Surrogate-model predictions

[ML-predicted HSE06] rhombohedral AlLaO3, As_i migration, 1- charge state: migration barrier = 0.96 eV
[ML-HSE06] CaF2 (Fm-3m), Ta migration by the interstitial mechanism, fluorite-type, charge +2: migration barrier = 2.22 eV
[ML-predicted r²SCAN] GaSb, yttrium–vacancy pair moving on the gallium sublattice, 3+ charge state: migration barrier = 1.9 eV
[ML-r²SCAN] θ-Al2O3, W_i migration, neutral charge state: migration barrier = 0.81 eV
[ML-estimated r²SCAN] bixbyite O3Y2, W_i migration, 3+ charge state: migration barrier = 2.06 eV
[estimated r²SCAN] monoclinic HfO2, Ru_i migration, 4+ charge state: migration barrier = 3.19 eV
[estimated r²SCAN] BeO (P63mc), Au migration by the interstitial mechanism, wurtzite, charge -1: migration barrier = 0.78 eV
[surrogate HSE06] rutile O2Sn, Si_i migration, 2+ charge state: migration barrier = 1.14 eV
[ML-predicted r²SCAN] TeZn, Hf_i migration, 2+ charge state: migration barrier = 1.41 eV
[surrogate r²SCAN] 3C-CSi, Cr_i migration, 3+ charge state: migration barrier = 3.18 eV
[ML-estimated r²SCAN] tetragonal O2Zr, Cr_i migration, 3+ charge state: migration barrier = 2.55 eV
[ML-estimated r²SCAN] AlN, Pt_i migration, 1+ charge state: migration barrier = 1.14 eV
[ML-predicted r²SCAN] rhombohedral LiO3Ta, As_i migration, 5+ charge state: migration barrier = 3.13 eV
[ML-predicted r²SCAN] AlAs, Zr_i migration, 2+ charge state: migration barrier = 1.83 eV
[ML-estimated r²SCAN] ordered zinc blende GeSi, interstitial vanadium diffusion, 1- charge state: migration barrier = 1.22 eV
[ML-estimated r²SCAN] hexagonal La2O3, S_i migration, neutral charge state: migration barrier = 0.88 eV